Estimated by a model fitted to DFT

compound & functional & remark & ideal work of separation [J/m^2] \\
\hline
Y(0001) on a C-terminated antiperovskite-structured Ti$_{3}$AlC(001) substrate & ML-r2SCAN+rVV10 & this method has passed no lab check, and failed one on pairs that react & 2.6 \\
MgSiAs$_{2}$(110) covered by ZrRu(100) & ML-r2SCAN+rVV10 & this method failed a lab check: work of separation & 3.3 \\
GaO$_{2}$H(100) covered by Ag$_{2}$O$_{3}$(110) & ML-r2SCAN+rVV10 & - & 0.8 \\
YI$_{3}$(0001) covered by Ca(111) & ML-r2SCAN+rVV10 & this method failed a lab check: work of separation & 0.3 \\